Learned estimates of DFT results for materials that may not exist.

When a-Co50H50 (1.820 g/cc) is calculated with ML-DFT-r2SCAN (remark: a learned potential made the glass), the static dielectric constant is 12.1.

We ran ML-DFT-r2SCAN on the IrGa/β-Ga2O3(-201) interface and found that its interface energy is 1.01 J/m².

When amorphous 51.1ZnO-34GeO2-6.4Ga2O3-8.5SiO2 (mol%) is calculated with ML-DFT-r2SCAN (remark: a learned potential made the glass), the static dielectric constant is 10.2.

We ran ML-r2SCAN with HSE06 band edges on Sn on Ga's site in ZnLuGaO4 (space group R3m) (remark: further charges may be stable) and found that its transition level above valence band (+1/0) is 3.85 eV.

When the (010) surface of HgFe2Tb2 (space group C2/c) is calculated with ML-DFT-PBEsol, the work function is 3.49 eV.

When amorphous 58.7Al2O3-41.3MgO (mol%) is calculated with ML-r2SCAN+rVV10 (remark: a learned potential made the glass), the formation energy is -3.16 eV/atom.

We ran ML-HSE06 with spin–orbit coupling on an In0.625Al0.3125Ga0.0625Sb/InGaSb (87.5% In) heterostructure on GaAs0.3125Sb0.6875(001) (remark: this method failed a lab check) and found that its hole barrier from the first layer into the second is -0.20 eV.

We ran ML-DFT-r2SCAN on a-Si0.49Mg0.42Y0.09O0.833N0.468 (remark: a learned potential made the glass) and found that its estimated gap with tail states is 3.28 eV.

We ran ML-DFT-r2SCAN on Be3GeO5 (space group P63mc) and found that its mean lattice thermal conductivity with one isotope of each element at 300 K by the Boltzmann equation in r2SCAN is 45 W/(m K).

We ran ML-r2SCAN with HSE06 band edges on the Hf5Si3/β-Ga2O3(-201) interface (remark: this method failed a lab check) and found that its electron barrier is -0.24 eV.

We ran ML-DFT-HSE06 on CrSi2O4F6 (space group R-3m) and found that its estimated band gap is 3.27 eV.

When the HfRu/silicon(111) interface is calculated with ML-r2SCAN with HSE06 band edges (remark: this method failed a lab check), the electron barrier is 0.41 eV.